Formula	Symmetry	Method	Minimum unscreened plasma frequency [eV]
NiPt2	Fdd2	ML-r2SCAN meta-GGA	4.36
AlZrGa	I4/mmm	ML-r2SCAN meta-GGA	3.30
Rh7Cu3Zn4Ca7Sr14	Pnma	ML-r2SCAN meta-GGA	1.36
Au8Cu4Ni	I4/mmm	ML-r2SCAN meta-GGA	5.74
Zr2N	P-3m1	ML-r2SCAN meta-GGA	3.47
ZnAg4Cu2Sc	I-4m2	ML-r2SCAN meta-GGA	4.52
Sn4PtW	P4/mcc	ML-r2SCAN meta-GGA	3.35
Ru7InNb2Hf4Y2	Cmm2	ML-r2SCAN meta-GGA	2.03
PbFeNb	Imma	ML-r2SCAN meta-GGA	1.96
BaSrFe12Si2Rh4	Pbam	ML-r2SCAN meta-GGA	2.02
Ga2Sr3Ge4	C2/m	ML-r2SCAN meta-GGA	1.55
Nb4Th5Ge6	Fddd	ML-r2SCAN meta-GGA	1.71
Ir2CrMo	Pmm2	ML-r2SCAN meta-GGA	3.84
In9CuMg2	P4/mmm	ML-r2SCAN meta-GGA	7.19
UGa5Ag7AsAu9	R-3m	ML-r2SCAN meta-GGA	3.51
BiVIr	I4/mmm	ML-r2SCAN meta-GGA	1.75